Surrogate-model predictions

{"formula": "BAs", "sg": "F-43m", "case": "Mo migration by the interstitial mechanism, zinc-blende, charge +2", "xc": "ML-predicted DFT (r2SCAN)", "migration barrier [eV]": 2.34}
{"formula": "Si2N2O", "sg": "Cmc21", "case": "Sn migration by the interstitial mechanism, orthorhombic, charge +2", "xc": "ML-predicted DFT (r2SCAN)", "migration barrier [eV]": 0.91}
{"formula": "InGaZnO4", "sg": "P2/m", "case": "Ag on In's site next to I on O's site, an ordered alloy", "xc": "ML-hybrid DFT (HSE06)", "binding energy (positive if they attract) (Ag_In(+1) + I_O(+2) → Ag_In–I_O(+3)) [eV]": 1.61}
{"formula": "wurtzite zinc oxide", "case": "lithium–tantalum complex (Liᵢ–Ta_Zn)", "xc": "ML-predicted hybrid DFT (HSE06)", "binding energy (positive if they attract) (Ta_Zn(+3) + Li_i(+1) → Ta_Zn–Li_i(+4)) [eV]": -1.35}
{"formula": "wurtzite aluminum nitride", "sg": "P6₃mc, no. 186", "case": "titanium–lanthanum complex (Ti_Al–La_Al)", "xc": "estimated hybrid DFT (HSE06)", "binding energy (positive if they attract) (La_Al(0) + Ti_Al(-1) → La_Al–Ti_Al(-1)) [eV]": 0.28}
{"formula": "beta-Ga2O3", "sg": "C2/m", "case": "Na on Ga's site next to S on O's site", "xc": "ML-estimated hybrid DFT (HSE06)", "binding energy (positive if they attract) (Fermi level at the conduction band's bottom) [eV]": 0.13}
{"formula": "monoclinic hafnium oxide", "sg": "P2₁/c, no. 14", "case": "lithium–lithium complex (Li_Hf–Li_Hf)", "xc": "surrogate hybrid DFT (HSE06)", "binding energy (positive if they attract) (between neutral defects) [eV]": 1.27}
{"formula": "hexagonal lanthanum oxide", "case": "fluorine–carbon complex (Fᵢ–C_La)", "xc": "ML-predicted hybrid DFT (HSE06)", "remark": "shallow levels aren't counted", "transition level above valence band (-2/-4) [eV]": 4.19}